* TaNi₂ in contact with ZnO(0001): ML-r2SCAN with HSE06 band edges (remark: this method failed a lab check) φBp 3.22 eV
* SrSi in contact with diamond(110): ML-r2SCAN with HSE06 band edges (remark: this method failed a lab check) φBp 1.45 eV